# Neural-network predictions for possibly hypothetical materials (not first-principles results)

ML-r2SCAN predicts that Sr8LaAl2RuO16 in P4_2nm, No. 102 has an electron band mass of 10.2 m_0. ML-HSE06 predicts that SrCoSbO5 in C2/c, No. 15 has a high-frequency dielectric constant of 4.04. ML-r2SCAN predicts that crystalline WRu deposited on a-HfO2, interfacial oxygen 2 nm⁻² (remark: a learned potential made the glass) has a rigid work of separation of 2.76 J m⁻². ML-r2SCAN predicts that Y4Zr3O12 in P1, No. 1 (remark: without LO-TO splitting) has a top zone-centre optical mode of 699 cm^-1. ML-r2SCAN gives MgSe in F-43m, No. 216 an electron band mass of 0.221 m_0. ML-HSE06 gives Fe15H6ClF4N in P-1 a predicted E_gap of 0.30 eV. ML-r2SCAN+rVV10 with HSE06 band edges gives R-3m KHoS2(10-14) with a F-43m CdTe(110) overlayer (remark: 4f levels left out) a valence band step from KHoS2 to CdTe of 0.86 eV. ML-r2SCAN gives amorphous As78La11Sc11 oxide (remark: a learned potential made the glass) a predicted band gap including tail states of 3.45 eV.